Q: What does ML-DFT (r2SCAN) give for the (110) surface of CsAgO in I4/mmm?
A: The valence band maximum below the vacuum level is 3.13 eV.

Q: What does ML-DFT (r2SCAN) give for a (110)-oriented surface of zinc(II) selenide in F-43m, cubic?
A: The valence band maximum below the vacuum level is 5.96 eV.

Task: estimate the ML-r²SCAN+rVV10 result for a (11-20)-oriented surface of Cs6SiSe3O8F4 in R-3c, rhombohedral.
Answer: valence band maximum below the vacuum level 4.70 eV

Task: estimate the ML-r²SCAN+rVV10 result for a (120)-oriented surface of lithium gold iodide (LiAuI4) in P21/c, monoclinic.
Answer: valence band maximum below the vacuum level 6.31 eV

Task: estimate the ML-DFT (r2SCAN) result for the (100) surface of Fr2SrGeO4 in P21/c.
Answer: valence band maximum below the vacuum level 3.74 eV

Task: estimate the ML-r²SCAN+rVV10 result for the (010) surface of Mg10Cd2Hg3S15 in P-1.
Answer: valence band maximum below the vacuum level 6.27 eV

Task: estimate the ML-r²SCAN+D4 result for a (10-11)-oriented surface of TiLiSCl3 in P-31m, trigonal.
Answer: valence band maximum below the vacuum level 6.93 eV

Task: estimate the ML-r²SCAN+rVV10 result for the (110) surface of CsCl in Pm-3m.
Answer: valence band maximum below the vacuum level 5.80 eV